A fitted model's guesses for materials that may not exist (not simulated directly):

When amorphous 70.8SiO2-24.2Al2O3-5ZnO (mol%) is calculated with ML-r2SCAN+rVV10 (remark: a learned potential made the glass), the elastic modulus is 83 GPa.

When In2Zr9Hf in P4/mmm, tetragonal is calculated with ML-DFT-r2SCAN, the bulk modulus B is 96 GPa.

We ran ML-DFT-r2SCAN on the (10-2) facet of Pb2NbO8Se2F in P21, monoclinic (from the bulk band edges) and found that its E_vac − E_VBM is 6.72 eV.

We ran ML-DFT-r2SCAN on Tl5Au2Tc in P3, trigonal and found that its formation enthalpy is 0.06 eV per atom.

When amorphous 89Al2O3-11K2O (mol%) is calculated with ML-r2SCAN+rVV10 (remark: a learned potential made the glass), the elastic modulus is 123 GPa.

We ran ML-DFT-r2SCAN on Au2MgCe2 in P4/mbm, tetragonal and found that its electrical resistivity at 300 K is 77 micro-ohm cm.

When Ba3LaO4 in R-3m is calculated with ML-DFT-r2SCAN, the direction-averaged coefficient of linear thermal expansion (CLTE) at 300 K is 14.3 10⁻⁶/K.

We ran ML-r2SCAN+rVV10 with HSE06 band edges on I-42d CdSnP2(110) on Pmmm KAuO2(010) and found that its ΔEv (film relative to the substrate) is -0.14 eV.

When the InAs0.875Sb0.125/In0.5625Al0.4375As0.6875Sb0.3125 heterojunction (substrate: InAs(001)) is calculated with ML-HSE06 + SOC (remark: this method failed a lab check), the ΔEc (second layer relative to the first layer) is 0.65 eV.

We ran ML-DFT-PBEsol on Zr7CrNb16C8 in P-6m2, hexagonal and found that its bulk modulus B is 181 GPa.

When a neutral Hf vacancy in Hf2IrBa in Cmcm, orthorhombic (in the hafnium-rich limit) is calculated with ML-DFT-r2SCAN, the defect formation enthalpy ΔHf is 2.47 eV.

When Si0.1875Ge0.75Sn0.0625/Si0.875Ge0.125 on ZnTe(001) is calculated with ML-HSE06 + SOC (remark: this method failed a lab check), the ΔEv (first layer relative to the second layer) is 0.32 eV.

We ran ML-DFT-HSE06 on Ta replacing Te in indium(III) telluride in I41md, tetragonal (remark: further charges may be stable) and found that its trap level Et − Ev (-/0) is 1.27 eV.

We ran ML-r2SCAN+rVV10 on Rb2Te3 in C2/m (at 300 K) and found that its kL (no isotope scattering) is 0.52 W/(m K).

We ran ML-DFT-r2SCAN on Rh3Fe5ZnSr2 in P-4n2, tetragonal and found that its formation enthalpy is -0.07 eV per atom.

We ran ML-DFT-r2SCAN on Ta3NbS6 in P6322 and found that its electron band mass is 0.74 m0.

When Au4SnAl4Ca2Li4Ba2 in P-3m1, trigonal is calculated with ML-r2SCAN+rVV10, the elastic shear modulus is 23.6 GPa.

We ran ML-DFT-r2SCAN on LaZn on top of 6H-SiC(000-1) and found that its areal energy density of the interface is 1.40 J/m^2.

When Pnma SrV2O6(001) on P63mc AlN(0001)B, fit 2 is calculated with ML-r2SCAN+rVV10 (remark: this method failed a lab check), the W_sep is 1.85 J/m^2.

When Pnma LaLuO3(100) on P-6m2 WC(10-10) is calculated with ML-r2SCAN+rVV10 (remark: this method failed a lab check), the W_sep is 1.88 J/m^2.

When InTl2Br3 in R-3c, rhombohedral is calculated with ML-r2SCAN+rVV10, the hole mass is 0.39 m0.

We ran ML-DFT-r2SCAN on Sr2CaGe2O7 in I4/mmm, tetragonal and found that its static dielectric constant κ is 23.9.

When a Re(10-10)/InN(10-10) Schottky contact is calculated with ML-r2SCAN+rVV10 with HSE06 band edges (remark: this method failed a lab check), the barrier height ΦBn is -0.74 eV.

When Zr2Ni(211) grown on trigonal GeO2(10-10) is calculated with ML-r2SCAN+rVV10 (remark: this method failed a lab check), the W_sep is 4.25 J/m^2.